Estimates for ideal, clean interfaces

| Compound | Functional | Remark | Interface separation energy [J m⁻²] |
|---|---|---|---|
| rock-salt NdTe (100)/half-Heusler ZrCoBi (110) interface | ML-estimated r²SCAN+rVV10 | this method failed a lab check: work of separation | 1.46 |